Estimates, from a fitted model

For each compound: ML-estimated band gap [electron-volts]; ML-estimated Young modulus [gigapascals]; ML-estimated atomic volume [Å³/atom]
La$_{10}$S$_{14}$O: 2.8, 85, 24.3
Zn$_{4}$Cs$_{10}$Si$_{4}$S$_{17}$: 4.0, 22.8, 30.5
Ga$_{0.68}$Al$_{0.32}$Sb: 1.0, 79, 28.6
Ga8I2O11: 3.6, 115, 14.71
LiSbTe$_{3}$: 0.50, 27.7, 29.8
Ta$_{2}$BaSb$_{2}$S$_{9}$: 1.5, 51, 23.9
ReZr$_{6}$Sm$_{4}$Ba$_{2}$O$_{22}$: 2.3, 194, 13.84
Mg$_{0.2}$Cd$_{0.8}$Te: 1.8, 35.9, 33.4
Cu$_{0.7048}$Ag$_{0.1762}$In$_{5.544}$Se$_{7.575}$: 1.2, 41.3, 27.6
CsCeCdS0.57Se2.43: 2.4, 35.2, 32.3
Cd$_{2}$Y$_{2}$Rb$_{2}$CBr$_{8}$: 3.1, 22.9, 32.2
InLiCl$_{4}$: 5.2, 20.5, 24.8
Pr$_{4}$Sc$_{3}$B$_{9}$O$_{24}$: 5.9, 158, 11.08
Si0.7Sb0.3: 0.66, 92, 22.9
CoBi$_{2}$O$_{6}$: 1.0, 142, 12.60
BaV2Sb2O11: 2.4, 89, 14.54
Ti$_{3}$Y$_{2}$K$_{2}$O$_{10}$: 3.4, 184, 12.63
PbICl: 3.1, 25.8, 31.2
Sb$_{2}$Se$_{2.98}$S$_{0.02}$ (P2$_{1}$/c, monoclinic): 1.2, 34.7, 27.2
Sm$_{3}$ScS$_{3}$O$_{3}$: 2.7, 126, 18.05
Cs$_{4}$Tl$_{9}$In$_{4}$S$_{12}$: 2.3, 24.7, 30.8
Dy$_{1.96}$Tb$_{0.04}$O$_{3}$: 5.0, 173, 15.10
DyZn3P3: 0.78, 119, 19.49
TaBa$_{2}$N$_{3}$: 2.3, 84, 19.90
Zn2TeS: 2.5, 75, 23.6
Sc2CdBi4Te10: 0.31, 49.0, 31.8
ZnKBAs$_{2}$O$_{8}$: 4.8, 67, 13.70
Ba$_{4}$Sb$_{3}$Se$_{0.02}$S$_{7.98}$Cl: 2.1, 42.6, 28.6
Gd$_{2}$Na$_{2}$Sb$_{2}$Se$_{9}$: 1.2, 38.3, 26.3
Ga$_{0.8}$Sb$_{1.2}$Se$_{0.15}$: 0.63, 69, 28.0
CoO9Sr2W2: 2.6, 122, 12.69
BiSO$_{5}$H: 3.9, 69, 12.02